# Output of a DFT surrogate for materials that may not exist (not simulated directly)

We ran ML-r²SCAN on KNdO2 (space group R-3m) and found that its electron polaron mass is 1.41 m_e.

We ran ML-r²SCAN on CeTiO4 (space group I-4m2) and found that its electron polaron mass is 11.0 m_e.